Estimates, from a fitted model

For each compound: ML-estimated band gap energy [eV]; ML-estimated static dielectric constant
Ge₀.₉Sn₀.₁Te is 0.62 101
In₆Te₀.₉₅W₀.₀₅O₁₂ is 3.34 16.3
Sb2S0.1Se2.9 is 1.16 83
Ca0.9Sr0.1O is 6.54 12.8
Cd₁₂Si₁₇(Sc₄O₂₉)₂ is 5.21 10.1
In6.48Bi19.52S38 is 1.19 60
BS₀.₀₂N₀.₉₈ is 5.77 6.3
BaCuAs0.6P0.4 [P63/mmc] is 0.96 18.1
Ba₃Nd₂P₄S₁₆ is 3.35 10.6
Li₀.₀₅Ag₀.₉₅InSe₂ is 1.33 10.6
Te₀.₉₁Se₀.₀₉ is 0.45 42.1
Si₀.₁Ge₀.₉S₂ is 3.38 7.8
AgMg₂GaO₄ is 3.07 8.5
Cs0.99Tl0.01GeI3 is 1.62 17.0
Dy₀.₄Lu₀.₆VO₄ is 3.63 11.0
Ca₀.₈₁PPb₀.₁₉Se₃ [P2₁/c, monoclinic] is 2.17 14.2
BaAg2SiS4 [I222] is 2.38 11.1
K₂Gd₁.₉₆La₀.₀₄Sb₂Se₉ is 1.33 18.5
Er₃SnS₇Cu is 2.14 15.0
Na₄SrGePt₂S₇ is 1.99 10.8
CaBaSnS₄ is 2.76 11.3
Fe₀.₀₈₅Sb₀.₀₈₅ZrSe₂ is 0.64 30.2
Li₂HfN₂ [P3̄m1, trigonal] is 2.68 29.4
HfTl2Br6 is 3.56 15.3